tantalum pentoxide (space group Pnma), W_Ta center / ML-hybrid DFT (HSE06) (remark: further charges may be stable) / (0/1+) thermodynamic transition level above the valence band edge: 3.41 eV
AlN (space group F-43m), Ge on Al's site / ML-DFT (r2SCAN) (remark: further charges may be stable) / (0/1+) thermodynamic transition level above the valence band edge: 4.37 eV
MgGa2O4 (space group Imma), Al on Ga's site / ML-hybrid DFT (HSE06) (remark: further charges may be stable) / (0/1+) thermodynamic transition level above the valence band edge: 0.58 eV
Sn2TeSeS2 (space group P-1), Sb_Sn center / ML-r²SCAN with HSE06 band edges (remark: further charges may be stable) / (0/1+) thermodynamic transition level above the valence band edge: 0.61 eV
Y3TaO7 (space group C2221), W_Ta center / ML-hybrid DFT (HSE06) (remark: further charges may be stable) / (0/1+) thermodynamic transition level above the valence band edge: 3.22 eV
TaFeSb (space group F-43m), Fe vacancy / ML-r²SCAN with HSE06 band edges (remark: further charges may be stable) / (0/1+) thermodynamic transition level above the valence band edge: 1.38 eV
benitoite-type BaSi4O9, Fr_Ba center / ML-DD-RSH-CAM (remark: further charges may be stable) / (0/1+) thermodynamic transition level above the valence band edge: 1.51 eV
Ca6Bi2AsP (space group P21/c), Mo_As center / ML-r²SCAN+rVV10 with HSE06 band edges (remark: further charges may be stable) / (0/1+) thermodynamic transition level above the valence band edge: 0.40 eV
Tl2Sc4O7 (space group C2/m), H_i center / ML-r²SCAN with HSE06 band edges (remark: further charges may be stable) / (0/1+) thermodynamic transition level above the valence band edge: 2.44 eV
CdZn4Se4S (space group Imm2), Ti on Zn's site / ML-r²SCAN with HSE06 band edges (remark: further charges may be stable) / (0/1+) thermodynamic transition level above the valence band edge: 1.74 eV
dibarium silicide (space group Pnma), Pd_Si center / ML-hybrid DFT (HSE06) (remark: further charges may be stable) / (0/1+) thermodynamic transition level above the valence band edge: 0.27 eV
CdS (space group F-43m), Ge on Cd's site / ML-hybrid DFT (HSE06) (remark: further charges may be stable) / (0/1+) thermodynamic transition level above the valence band edge: 1.60 eV
LaMg3InAs4 (space group Pnma), V_As center / ML-DD-RSH-CAM (remark: further charges may be stable) / (0/1+) thermodynamic transition level above the valence band edge: 1.12 eV
BaTbAgS3 (space group C2/m), S_i center / ML-r²SCAN+rVV10 with HSE06 band edges (remark: further charges may be stable; 4f levels left out) / (0/1+) thermodynamic transition level above the valence band edge: 0.12 eV
KNaTe (space group Pnma), Ca on Na's site / ML-DD-RSH-CAM (remark: further charges may be stable) / (0/1+) thermodynamic transition level above the valence band edge: 3.72 eV
Be3Zn9Hg2Te8Se6 (space group R3m), Zn_Se center / ML-hybrid DFT (HSE06) (remark: further charges may be stable) / (0/1+) thermodynamic transition level above the valence band edge: 0.57 eV
Li2GaAlTe4 (space group I-4), Te_i center / ML-hybrid DFT (HSE06) (remark: further charges may be stable) / (0/1+) thermodynamic transition level above the valence band edge: 0.47 eV
BaCrHfO6 (space group P1), V_Hf center / ML-DD-RSH-CAM (remark: further charges may be stable) / (0/1+) thermodynamic transition level above the valence band edge: 2.33 eV
Sr3Ga2O6 (space group I4/mmm), Sm on Sr's site / ML-hybrid DFT (HSE06) (remark: further charges may be stable; 4f levels left out) / (0/1+) thermodynamic transition level above the valence band edge: 2.88 eV
Ag3Bi7S12 (space group C2/m), S vacancy / ML-DD-RSH-CAM (remark: further charges may be stable) / (0/1+) thermodynamic transition level above the valence band edge: 0.93 eV
K4Mn4TlAs5 (space group I4122), Ca_Tl center / ML-hybrid DFT (HSE06) (remark: further charges may be stable) / (0/1+) thermodynamic transition level above the valence band edge: 0.93 eV
GeS2 (space group I41/acd), Al on Ge's site / ML-hybrid DFT (HSE06) (remark: further charges may be stable) / (0/1+) thermodynamic transition level above the valence band edge: 0.21 eV
calcium zirconate (space group Pnma), Nb_Zr center / ML-hybrid DFT (HSE06) (remark: further charges may be stable) / (0/1+) thermodynamic transition level above the valence band edge: 4.40 eV
monoclinic zinc diarsenide, Se_As center / ML-r²SCAN with HSE06 band edges (remark: further charges may be stable) / (0/1+) thermodynamic transition level above the valence band edge: 0.47 eV